## chalcopyrite ZnSiSb2, (101) facet
ML-r²SCAN+rVV10 results
scalar surface stress ½ Tr f (positive if tensile): 1.74 N/m

## nickel niobate in No. 15, (100) facet
ML-r²SCAN+U results
scalar surface stress ½ Tr f (positive if tensile): -0.79 N/m

## InIr in No. 221, (100) facet
ML-r2SCAN meta-GGA results
scalar surface stress ½ Tr f (positive if tensile): 1.62 N/m

## ruthenium dioxide in No. 58, (100) facet
ML-r2SCAN meta-GGA results
scalar surface stress ½ Tr f (positive if tensile): 0.59 N/m

## RuCd3O6 in No. 148, (21-34) facet
ML-r2SCAN meta-GGA results
scalar surface stress ½ Tr f (positive if tensile): -0.12 N/m

## Sn3Ni12Mn in No. 123, (001) facet
ML-r2SCAN meta-GGA results
scalar surface stress ½ Tr f (positive if tensile): 1.88 N/m

## TaHf2 in C2/m, (20-1) surface
ML-r2SCAN meta-GGA results
scalar surface stress ½ Tr f (positive if tensile): 1.91 N/m

## Hf3BN2 in No. 71, (010) facet
ML-r2SCAN meta-GGA results
scalar surface stress ½ Tr f (positive if tensile): 3.22 N/m

## ZnYb in No. 62, (210) facet
ML-r2SCAN meta-GGA results
scalar surface stress ½ Tr f (positive if tensile): 0.48 N/m

## AlGa3Sb4 in No. 215, (100) facet
ML-r²SCAN+rVV10 results
scalar surface stress ½ Tr f (positive if tensile): 0.53 N/m

## Fe3UB2 in No. 191, (0001) facet
ML-r2SCAN meta-GGA results
scalar surface stress ½ Tr f (positive if tensile): 0.78 N/m

## Tl2SbS3 in No. 23, (130) facet
ML-r²SCAN+rVV10 results
scalar surface stress ½ Tr f (positive if tensile): 0.11 N/m

## NaAs4O6N3 in No. 191, (10-10) facet
ML-r2SCAN meta-GGA results
scalar surface stress ½ Tr f (positive if tensile): -0.12 N/m

## CuGe2 in No. 58, (101) facet
ML-r2SCAN meta-GGA results
scalar surface stress ½ Tr f (positive if tensile): 0.33 N/m

## WMo2BaO9 in No. 4, (11-2) facet
ML-r2SCAN meta-GGA results
scalar surface stress ½ Tr f (positive if tensile): 0.27 N/m

## Au4Ti3C2 in No. 166, (0001) facet
ML-r2SCAN meta-GGA results
scalar surface stress ½ Tr f (positive if tensile): 1.12 N/m